O7SrTi3 in Pnma, #62 | ML-HSE | predicted band gap E_g: 4.82 eV
(010)-oriented Cd2HgTe3 surface in Cc, #9 | ML-r2SCAN+rVV10 | ionization energy: 5.44 eV
Ba3TiSnO7 in C2/c | ML-r²SCAN | bulk modulus B_0: 120 GPa
O8RuTi3 in P-4m2, #115 | ML-r²SCAN | bulk modulus B_0: 221 GPa